{"formula": "Na₄LiZr₂Ag₃Se₈", "sg": "P2₁, No. 4", "xc": "ML-r²SCAN+rVV10", "electron band mass [m₀]": 1.5}
{"formula": "Zn₃(PO₄)₂", "sg": "Fdd2, No. 43", "xc": "ML-DFT (r2SCAN)", "B_0 [GPa]": 68}
{"formula": "Ta₅Sn₄As₃Se₃", "sg": "R32, No. 155", "xc": "ML-r²SCAN+rVV10", "shear modulus μ [GPa]": 58}
{"formula": "SrAu3Si2", "sg": "Cmcm", "case": "(131) surface", "xc": "an ML model of the study of adsorption in HSE06+D4 (starting from r²SCAN's structures)", "ΔE_H* (HSE06+D4) [eV]": -0.4}
{"formula": "amorphous 81In₂O₃–10Ga₂O₃–9Al₂O₃ (mol%)", "xc": "ML-r²SCAN+rVV10", "remark": "a learned potential made the glass", "material density [g/cm3]": 6.5}
{"formula": "a-Ge₂₀As₄₂Te₃₅Se₃", "xc": "ML-hybrid DFT (HSE06)", "remark": "a learned potential made the glass", "predicted energy gap excluding band tails [eV]": 1.4}
{"formula": "Sc6Ga2C", "sg": "P4/mmm", "case": "(101) surface", "xc": "ML-DFT (r2SCAN)", "WF [eV]": 3.4}
{"formula": "Bi₃Ta/a-ZrO₂ interface", "xc": "ML-DFT (r2SCAN)", "remark": "a learned potential made the glass; this method failed a lab check", "WF_eff [eV]": 4.4}
{"formula": "Cd5SeS4", "sg": "P21", "case": "(001) surface", "xc": "ML-DFT (r2SCAN)", "VBM depth below vacuum [eV]": 6.1}
{"formula": "single-layer TiS₃ supported on IrTe₂", "xc": "ML-r²SCAN+rVV10", "work per unit area to rigidly separate the interface [J/m²]": 0.3}
{"formula": "SrₓPb₁₋ₓSnO₃ (x = 0.5)/SrTiO₃ heterojunction, (001) orientation, at the in-plane lattice constant of KSbO₃", "xc": "an ML model of a dielectric-dependent hybrid+SOC", "remark": "this method failed a lab check", "E_c(SrTiO₃) - E_c(Sr₀.₅Pb₀.₅SnO₃) [eV]": -0.3}
{"formula": "YPS", "sg": "P4/nmm, No. 129", "xc": "ML-hybrid DFT (HSE06)", "predicted band gap E_g [eV]": 0.0}
{"formula": "RbBi(CO₃)₂", "sg": "P2₁, No. 4", "xc": "ML-DFT (r2SCAN)", "electronic part of the relative permittivity at the r²SCAN level": 3.0}
{"formula": "C₂₂H₁₆Cl₂CuN₈O₈", "sg": "P1̄, No. 2", "xc": "ML-r²SCAN+rVV10", "formation enthalpy [eV atom⁻¹]": -0.1}
{"formula": "Ca2InSi2", "sg": "C2/c", "case": "Ca migration by the interstitial mechanism, path: the easiest", "xc": "ML-r²SCAN on a learned potential's paths", "activation energy for migration [eV]": 0.4}
{"formula": "amorphous Fe86Hf14 oxide", "xc": "ML-r²SCAN with HSE06's shift", "remark": "a learned potential made the glass; this method failed a lab check", "predicted E_Tauc [eV]": 3.9}
{"formula": "Lu4Zr3O12", "sg": "P-1", "xc": "ML-r²SCAN+rVV10", "formation enthalpy [eV atom⁻¹]": -3.9}
{"formula": "MgS₁₋ₓTeₓ (x = 0.125)/AlP₁₋ₓSbₓ (x = 0.0625) heterojunction, (001) orientation, at the in-plane lattice constant of AlAs₀.₄₃₇₅P₀.₅₆₂₅", "xc": "ML-HSE06+SOC", "remark": "this method failed a lab check", "E_c(AlP₀.₉₃₇₅Sb₀.₀₆₂₅) - E_c(MgS₀.₈₇₅Te₀.₁₂₅) [eV]": -0.5}
{"formula": "Ni₂HfO₅", "sg": "Cmcm, No. 63", "case": "Ni_Hf + Hf_Ni antisite pair, charge: 0", "xc": "ML-r²SCAN+U", "E_f (close antisite pair) [eV]": 1.3}
{"formula": "ZnSnP₂", "sg": "I4̄2d, No. 122", "case": "zinc vacancy hopping, ion charge: 2, path: the easiest", "xc": "ML-r²SCAN on a learned potential's paths", "activation energy for migration [eV]": 1.8}
{"formula": "TiB₂/β-Ga₂O₃(2̄01)", "xc": "ML-r²SCAN with HSE06 band edges", "remark": "this method failed a lab check", "Φ_Bn [eV]": -0.2}
{"formula": "BaCu₂GeSe₄", "sg": "Ama2, No. 40", "xc": "ML-r²SCAN+rVV10", "isotopically pure average lattice thermal conductivity at 300 K (r2SCAN, BTE) [W/m·K]": 1.5}
{"formula": "Y(0001) on a NbB(111) substrate", "xc": "ML-r²SCAN+rVV10", "remark": "this method failed a lab check", "W_sep [J/m²]": 3.3}
{"formula": "MnFeSi5", "sg": "Pm", "case": "neutral Si vacancy, Si-rich", "xc": "ML-DFT (r2SCAN)", "defect formation energy [eV]": 1.9}